In0.3125Al0.6875N/Al0.625Ga0.375N on In0.125Ga0.875N(0001) by ML-HSE06 + SOC (remark: this method failed a lab check) -> ΔE_c (Al0.625Ga0.375N relative to In0.3125Al0.6875N) 0.84 eV
InxGa1−xP (x = 0.5)/In0.4375Al0.375Ga0.1875P, (001) orientation, at the in-plane lattice constant of GaAs by ML-HSE06 + SOC (remark: this method failed a lab check) -> ΔE_c (In0.4375Al0.375Ga0.1875P relative to In0.5Ga0.5P) 0.01 eV
In0.3125Al0.6875As0.8125P0.1875/In0.5625Al0.4375As0.75P0.25, (001) orientation, at the in-plane lattice constant of Si0.75Ge0.25 by ML-HSE06 + SOC (remark: this method failed a lab check) -> ΔE_c (In0.5625Al0.4375As0.75P0.25 relative to In0.3125Al0.6875As0.8125P0.1875) 0.01 eV
ZnTe/Al0.625Ga0.375As0.4375Sb0.5625, (001) orientation, at the in-plane lattice constant of MgSe0.5625Te0.4375 by ML-HSE06 + SOC (remark: this method failed a lab check) -> ΔE_c (Al0.625Ga0.375As0.4375Sb0.5625 relative to ZnTe) -0.35 eV
MgS0.8125Se0.1875/Ge0.90625Sn0.09375 on AlP0.375Sb0.625(110) by ML-HSE06 + SOC (remark: this method failed a lab check) -> ΔE_c (Ge0.90625Sn0.09375 relative to MgS0.8125Se0.1875) -0.85 eV
InxGa1−xAs (x = 0.875)/AlAs1−xPx (x = 0.0625), (001) orientation, at the in-plane lattice constant of GaSb by ML-HSE06 + SOC (remark: this method failed a lab check) -> ΔE_c (AlAs0.9375P0.0625 relative to In0.875Ga0.125As) 0.79 eV
In0.5Ga0.5P/In0.3125Al0.375Ga0.3125P on In0.4375Ga0.5625P(001) by ML-HSE06 + SOC (remark: this method failed a lab check) -> ΔE_c (In0.3125Al0.375Ga0.3125P relative to In0.5Ga0.5P) -0.04 eV
InxGa1−xAs (x = 0.6875)/InxAl1−xAs (x = 0.8125), (001) orientation, at the in-plane lattice constant of InP by ML-HSE06 + SOC (remark: this method failed a lab check) -> ΔE_c (In0.8125Al0.1875As relative to In0.6875Ga0.3125As) 0.20 eV
GaAs0.8125P0.1875/InP on In0.475Al0.525As(001) by ML-HSE06 + SOC (remark: this method failed a lab check) -> ΔE_c (InP relative to GaAs0.8125P0.1875) -0.01 eV
In0.875Ga0.125As/InAs0.375P0.625 on In0.5Al0.5As(001) by ML-HSE06 + SOC (remark: this method failed a lab check) -> ΔE_c (InAs0.375P0.625 relative to In0.875Ga0.125As) 0.28 eV
MgS0.875Te0.125/Zn0.9375Mg0.0625S0.75Te0.25 on GaAs(001) by ML-HSE06 + SOC (remark: this method failed a lab check) -> ΔE_c (Zn0.9375Mg0.0625S0.75Te0.25 relative to MgS0.875Te0.125) -0.41 eV
In0.75Ga0.25As0.1875P0.8125/InP, (001) orientation, at the in-plane lattice constant of AlAs0.6875Sb0.3125 by ML-HSE06 + SOC (remark: this method failed a lab check) -> ΔE_c (InP relative to In0.75Ga0.25As0.1875P0.8125) 0.02 eV
GaAs1−xPx (x = 0.6875)/GaAs1−xPx (x = 0.0625), (001) orientation, at the in-plane lattice constant of GaAs by ML-HSE06 + SOC (remark: this method failed a lab check) -> ΔE_c (GaAs0.9375P0.0625 relative to GaAs0.3125P0.6875) -0.15 eV
Si0.53125Ge0.375Sn0.09375/In0.5Al0.5P on Si0.75Ge0.25(001) by ML-HSE06 + SOC (remark: this method failed a lab check) -> ΔE_c (In0.5Al0.5P relative to Si0.53125Ge0.375Sn0.09375) 0.12 eV
InxGa1−xAs (x = 0.6875)/In0.5Al0.5As0.5Sb0.5, (001) orientation, at the in-plane lattice constant of InAs0.75Sb0.25 by ML-HSE06 + SOC (remark: this method failed a lab check) -> ΔE_c (In0.5Al0.5As0.5Sb0.5 relative to In0.6875Ga0.3125As) 0.88 eV
GaSb/Al0.625Ga0.375P0.75Sb0.25, (110) orientation, at the in-plane lattice constant of In0.25Al0.125Ga0.625As by ML-HSE06 + SOC (remark: this method failed a lab check) -> ΔE_c (Al0.625Ga0.375P0.75Sb0.25 relative to GaSb) 0.10 eV